Neural-network predictions for known or invented materials (not calculations)

formula  theory  remark  unrelaxed work of separation [J/m²]
largely disordered VZr/alumina interface  ML-r2SCAN  a learned potential made the glass  4.1